Q: What does ML-r2SCAN, quasi-harmonic to first order give for Mn2TcO4 (Fd-3m)?
A: The direction-averaged linear expansion coefficient αL(300 K) computed with the r2SCAN functional is 6 ppm/K.